Estimates for ideal, clean interfaces

formula, functional, remark, result
hexagonal Ti₅Si₃(101̄0)/cubic ZrN(100) interface, ML-predicted r2SCAN+rVV10, -, interface separation energy 2.61 J m-2
Pm-3m TlBr(110) on Ia-3 Pr2O3(110), ML-predicted r2SCAN+rVV10, -, interface separation energy 0.87 J m-2
bcc Nb(111)/cubic CdS(110) interface, ML-predicted r2SCAN+rVV10, this method failed a lab check: work of separation, interface separation energy 2.33 J m-2
orthorhombic SrSi₆N₈(100)/tetragonal Sr₄As₂O(001) interface, ML-predicted r2SCAN+rVV10, -, interface separation energy 2 J m-2
rhombohedral Te₄O₉(0001)/tetragonal Ca₄As₂O(101) interface, ML-predicted r2SCAN+rVV10, -, interface separation energy 0.98 J m-2
orthorhombic Ag₂GeS₃(010)/half-Heusler LiAlGe(110) interface, ML-predicted r2SCAN+rVV10, -, interface separation energy 1.02 J m-2
TiSi₂(111) [Fddd]/SiO₂(001) [P4₁2₁2] interface, ML-predicted r2SCAN+rVV10, this method failed a lab check: work of separation, interface separation energy 1.88 J m-2
Fm-3m Rh(111) on I4/mcm Cr5B3(001), ML-predicted r2SCAN+rVV10, -, interface separation energy 6.2 J m-2
Fm-3m ZrO2(111) on Cmc21 K2S3(110), ML-predicted r2SCAN+rVV10, -, interface separation energy 0.46 J m-2
Hf(0001) in contact with zircon-type YPO₄(100), ML-predicted r2SCAN+rVV10, this method failed a lab check: a work of adhesion's change between two substrates, work of interfacial separation per unit area 1.48 J m-2
tetragonal WSi₂(001)/hexagonal NbAu₂(112̄0) interface, ML-predicted r2SCAN+rVV10, -, interface separation energy 3.56 J m-2
tetragonal Nb₄O₅(101)/hexagonal ScTe(101̄0) interface, ML-predicted r2SCAN+rVV10, -, interface separation energy 1.16 J m-2
tetragonal SrS₂(112)/β-ThCl₄(101) interface, ML-predicted r2SCAN+rVV10, -, interface separation energy 0.71 J m-2
orthorhombic ScGe₂(010)/cubic Si(100) interface, ML-predicted r2SCAN+rVV10, this method failed a lab check: work of separation, interface separation energy 2.91 J m-2
Fm-3m Co2FeGa(100) on Fd-3m MgIn2S4(100), ML-predicted r2SCAN+rVV10, this method failed a lab check: work of separation, interface separation energy 1.89 J m-2
cubic LuPd(111)/monoclinic CoGe(110) interface, ML-predicted r2SCAN+rVV10, -, interface separation energy 3.14 J m-2
TiN(001) in contact with ruthenium diboride-type OsB₂(110), ML-predicted r2SCAN+rVV10, "this method has passed no lab check, and failed one on pairs that react", work of interfacial separation per unit area 2.07 J m-2
cubic PdCu₃(100)/delafossite PtCoO₂(0001) interface, ML-predicted r2SCAN+rVV10, -, interface separation energy 4.87 J m-2
rhombohedral Bi(011̄2)/rhombohedral MgCN₂(011̄2) interface, ML-predicted r2SCAN+rVV10, this method failed a lab check: work of separation, interface separation energy 0.26 J m-2
hexagonal V₂AlC(0001)/cubic V₃Si(111) interface, ML-predicted r2SCAN+rVV10, -, interface separation energy 4.72 J m-2
Pmn21 WTe2(001) on Pmmn Cu3Sn(100), ML-predicted r2SCAN+rVV10, -, interface separation energy 0.57 J m-2
Ca(001) in contact with orthorhombic perovskite-type SrHfO₃(001), ML-predicted r2SCAN+rVV10, this method failed a lab check: a work of adhesion's change between two substrates, work of interfacial separation per unit area 1.16 J m-2
orthorhombic Cu₃Ge(100)/tetragonal Ta₃B₂(111) interface, ML-predicted r2SCAN+rVV10, -, interface separation energy 4.01 J m-2
cubic Mo₃Si(100)/tetragonal AuI(001) interface, ML-predicted r2SCAN+rVV10, this method failed a lab check: work of separation, interface separation energy 1.65 J m-2
P63/mcm Hf5Ge3(10-10) on I4/mmm Pa(101), ML-predicted r2SCAN+rVV10, -, interface separation energy 3.71 J m-2
cubic LaSb(100)/rock-salt ThSe(100) interface, ML-predicted r2SCAN+rVV10, -, interface separation energy 0.77 J m-2
tetragonal ZrSiSe(001)/orthorhombic antiperovskite Ba₃GeO(010) interface, ML-predicted r2SCAN+rVV10, this method failed a lab check: work of separation, interface separation energy 0.8 J m-2
tetragonal CuAl₂(101)/tetragonal SrS₂(100) interface, ML-predicted r2SCAN+rVV10, this method failed a lab check: work of separation, interface separation energy 1.79 J m-2
orthorhombic Fe₃Al₂Si₄(010)/antifluorite Mg₂Si(110) interface, ML-predicted r2SCAN+rVV10, this method failed a lab check: work of separation, interface separation energy 1.9 J m-2
Imm2 Cu2SnTe3(101) on Fm-3m LiI(111), ML-predicted r2SCAN+rVV10, this method failed a lab check: work of separation, interface separation energy 0.28 J m-2
tetragonal Fe₂B(001)/tetragonal BiOF(001) interface, ML-predicted r2SCAN+rVV10, this method failed a lab check: work of separation, interface separation energy 1.18 J m-2
orthorhombic NbB(111)/orthorhombic GeS(100) interface, ML-predicted r2SCAN+rVV10, this method failed a lab check: work of separation, interface separation energy 1.86 J m-2